# Values estimated by a neural network for known or invented materials (not simulated directly)

formula & symmetry & case & theory & remark & IP [eV] \\
\hline
Y$_{2}$O$_{3}$ (yttrium sesquioxide) & Ia$\bar{3}$ & (111) surface plane & ML-r²SCAN & - & 5.7 \\
Cd$_{4}$Te$_{5}$Zn(01$\bar{1}$2) & R3m & - & ML-r²SCAN+rVV10 & - & 5.5 \\
Li$_{8}$O$_{6}$S$_{3}$Te$_{2}$(001) & P$\bar{1}$ & - & ML-r²SCAN & - & 5.3 \\
CaO$_{6}$SbTa(210) & Pna2$_{1}$ & - & ML-r²SCAN+rVV10 & - & 6.6 \\
CsNiO(110) & Cmcm & - & ML-r²SCAN & - & 1.3 \\
N$_{6}$Sc$_{2}$Zr$_{3}$(100) & C2/m & - & ML-r²SCAN & - & 4.2 \\
CrNdOS$_{2}$(410) & Pnma & - & ML-r²SCAN & 4f levels left out & 5.1 \\
LaYO3 & P21/m & (010) surface & ML-r²SCAN & - & 4.8 \\
S$_{2}$SrZn(012) & Pnma & - & ML-r²SCAN+rVV10 & - & 5.1 \\
S$_{5}$Sm$_{2}$U(001) & Pnma & - & ML-r²SCAN & 4f levels left out & 5.4 \\
Rb2XeF6 & Cmce & (100) surface & ML-r²SCAN & - & 6.6 \\
AsCrO$_{5}$Sr(11$\bar{1}$) & C2/c & - & ML-r²SCAN+U & - & 4.9 \\